Task: estimate the ML-HSE result for Na6Hf2O7 (space group P-1).
Answer: estimated energy gap 4.55 eV

Q: What does ML-HSE give for Bi2InSe4 (space group R-3m)?
A: The estimated energy gap is 0.00 eV.

Task: estimate the ML-HSE result for CaSn2Te3 (space group Fmm2).
Answer: estimated energy gap 0.65 eV

Task: estimate the ML-HSE result for K2NaAlBi2 (space group Ibam).
Answer: estimated energy gap 1.09 eV

Task: estimate the ML-HSE result for BiSnF3 (space group P21/m).
Answer: estimated energy gap 0.82 eV

Q: What does ML-HSE give for FrRbNa2HfTe4 (space group P212121)?
A: The estimated energy gap is 2.81 eV.

Q: What does ML-HSE give for C9Na14Br2O2 (space group P-1)?
A: The estimated energy gap is 2.60 eV.

Task: estimate the ML-HSE result for FeGe4P4 (space group P1).
Answer: estimated energy gap 1.68 eV